Machine-learning estimates, not calculations

Within ML-predicted HSE06, the Ge interstitial carrying total charge +2 in Al2O3 [C2/m] (θ-phase) is found to have a migration barrier of 0.93 eV.
Within estimated r2SCAN, Ru_i, q = +4 in 4H-SiC is found to have a migration energy of 2.87 eV.
W atom at an interstitial site in charge state +6 in ZrO2 (tetragonal) was studied in ML-predicted r2SCAN, where its rate-limiting migration barrier equals 2.65 eV.